## SrZnNiF6 in P-31c
ML-r²SCAN+U results
Debye temperature: 352 K

## Mg2SeF2 in P-3m1
ML-DFT (r2SCAN) results
Debye temperature: 476 K

## Li5In4 in P-3m1
ML-DFT (r2SCAN) results
Debye temperature: 295 K

## Sr3Au2Gd4 in C2/m
ML-DFT (r2SCAN) results
Debye temperature: 148 K

## AlGaC6N10 in Pca21
ML-r²SCAN+rVV10 results
Debye temperature: 322 K

## TiNi5Ga2 in P4/mmm
ML-DFT (r2SCAN) results
Debye temperature: 441 K

## Mg2AlGaNi2N2 in P63mc
ML-DFT (r2SCAN) results
Debye temperature: 571 K

## TeSeO in P21
ML-r²SCAN+rVV10 results
Debye temperature: 165 K

## Li4SrCaSi2O8 in P2
ML-DFT (r2SCAN) results
Debye temperature: 616 K

## YbGa3Cu3Ni12 in P63mc
ML-DFT (r2SCAN) results
Debye temperature: 404 K

## CuTi2SbO6 in P1
ML-r²SCAN+rVV10 results
Debye temperature: 401 K

## Sc4Ag3Cu in Pmmm
ML-DFT (r2SCAN) results
Debye temperature: 303 K